According to ML-r2SCAN+rVV10 with HSE06 band edges, Ni(111) on top of Li2SiO3(100) has a Schottky barrier to the conduction band of 3.40 eV.
According to ML-r2SCAN+rVV10 with HSE06 band edges, Sn(100) on top of corundum-type In2O3(01−12) has a Schottky barrier to the conduction band of -0.35 eV.
According to ML-r2SCAN+rVV10 with HSE06 band edges, Zr(0001) on top of CuAlO2(01−12) has a Schottky barrier to the conduction band of 1.56 eV.
At the ML-r2SCAN+rVV10 with HSE06 band edges level, Y(0001) on top of Si-terminated La2SiO5(010) shows a Schottky barrier to the conduction band of 1.21 eV.
According to ML-r2SCAN+rVV10 with HSE06 band edges, Ag(001) on top of Si-terminated La2SiO5(010) has a Schottky barrier to the conduction band of 2.30 eV.
At the ML-r2SCAN+rVV10 with HSE06 band edges level, Pd(111) on top of Ta2O5(110) shows a Schottky barrier to the conduction band of 2.46 eV.
According to ML-r2SCAN+rVV10 with HSE06 band edges, Pd(001) on top of ZnF2(100) has a Schottky barrier to the conduction band of 1.88 eV.
According to ML-r2SCAN+rVV10 with HSE06 band edges, Sb(0001) on top of Sr-terminated SrZrO3(101) has a Schottky barrier to the conduction band of 3.15 eV.
At the ML-r2SCAN+rVV10 with HSE06 band edges level, Pd(111) on top of brookite-type TiO2(001) shows a Schottky barrier to the conduction band of 1.07 eV.
According to ML-r2SCAN+rVV10 with HSE06 band edges, In(101) on top of Na2O(111) has a Schottky barrier to the conduction band of 1.45 eV.
According to ML-r2SCAN+rVV10 with HSE06 band edges, Co(0001) on top of corundum-type Ga2O3(11−20) has a Schottky barrier to the conduction band of 0.89 eV.
At the ML-r2SCAN+rVV10 with HSE06 band edges level, Zn(0001) on top of PbF2(110) shows a Schottky barrier to the conduction band of 2.15 eV.
According to ML-r2SCAN+rVV10 with HSE06 band edges, Ru(0001) on top of ZnAl2O4(001) has a Schottky barrier to the conduction band of 2.68 eV.
At the ML-r2SCAN+rVV10 with HSE06 band edges level, AgMg(110) on LaOBr(001) (matlockite structure) shows a Schottky barrier to the conduction band of 1.19 eV.
At the ML-r2SCAN+rVV10 with HSE06 band edges level, Ag(111) on LiNbO3(11−20) (lithium niobate structure) shows a Schottky barrier to the conduction band of 0.77 eV.
At the ML-r2SCAN+rVV10 with HSE06 band edges level, Al(001) on SrF2(111) (fluorite structure) shows a Schottky barrier to the conduction band of 2.70 eV.
According to ML-r2SCAN+rVV10 with HSE06 band edges, TiN(001) on top of Nb2O5(110) has a Schottky barrier to the conduction band of 0.55 eV.
According to ML-r2SCAN+rVV10 with HSE06 band edges, Ir(001) on CaWO4(001) (scheelite structure) has a Schottky barrier to the conduction band of 1.85 eV.
According to ML-r2SCAN+rVV10 with HSE06 band edges, Cd(0001) on YF3(111) (β-YF3 structure) has a Schottky barrier to the conduction band of 3.86 eV.
At the ML-r2SCAN+rVV10 with HSE06 band edges level, Zn(0001) on top of BeO(10−10) shows a Schottky barrier to the conduction band of 4.86 eV.
According to ML-r2SCAN+rVV10 with HSE06 band edges, Bi(0001) on top of Hf-terminated SrHfO3(010) has a Schottky barrier to the conduction band of 3.12 eV.
At the ML-r2SCAN+rVV10 with HSE06 band edges level, Ce(001) on top of MgTiO3(10−14) shows a Schottky barrier to the conduction band of 0.66 eV.
At the ML-r2SCAN+rVV10 with HSE06 band edges level, Re(0001) on top of Li2O(111) shows a Schottky barrier to the conduction band of 5.10 eV.
According to ML-r2SCAN+rVV10 with HSE06 band edges, Ta(110) on La2O3(0001) (A-type sesquioxide structure) has a Schottky barrier to the conduction band of 1.10 eV.